Estimated by a model fitted to DFT

| compound | symmetry | system | theory | result |
|---|---|---|---|---|
| diamond cubic Si | Fd-3m | S on Si's site next to interstitial Ni | surrogate HSE | binding energy (positive if they attract) (between neutral defects) 0.43 eV |
| monoclinic HfO2 | No. 14 | vacancy-Te pair (VO–TeO) | surrogate HSE | binding energy (positive if they attract) (Fermi level at mid-gap) 1.82 eV |
| hexagonal GaN | - | Cl-C pair (Cl(i)–C(N)) | surrogate HSE | binding energy (positive if they attract) (Fermi level at the valence band's top) 0.95 eV |